ML-DFT-r2SCAN gives intermetallic Pt2Bi (C2/m) a predicted band gap of 0.00 eV.
ML-DFT-r2SCAN predicts that intermetallic ScMgPt (Cmcm) has a predicted band gap of 0.00 eV.
ML-DFT-r2SCAN gives LaPt2In2 (I4/mcm) a predicted band gap of 0.00 eV.
ML-DFT-r2SCAN gives intermetallic BaTi5 (P6/mmm) a predicted band gap of 0.00 eV.
ML-DFT-PBEsol predicts that Na2Ca3H2(PO4)2 (P21/c) has a predicted band gap of 5.02 eV.
ML-DFT-r2SCAN gives intermetallic Ti4RhNi (Cmmm) a predicted band gap of 0.00 eV.
ML-r²SCAN+rVV10 predicts that K2NbSbO6 (P63mc) has a predicted band gap of 3.09 eV.
ML-r²SCAN+rVV10 predicts that Ge14H20CoN10O8 (P-1) has a predicted band gap of 1.55 eV.
ML-DFT-r2SCAN predicts that intermetallic Y2CoAg (P4/mmm) has a predicted band gap of 0.00 eV.
ML-r²SCAN+rVV10 predicts that chromium vanadium selenide (CrV2Se6) (P-1) has a predicted band gap of 0.00 eV.
ML-DFT-r2SCAN predicts that TmSc3Co4Si9 (Cmmm) (remark: 4f levels left out) has a predicted band gap of 0.00 eV.
ML-DFT-r2SCAN gives Sc4Ta2Ti9ZnCd2 (Cmmm) a predicted band gap of 0.00 eV.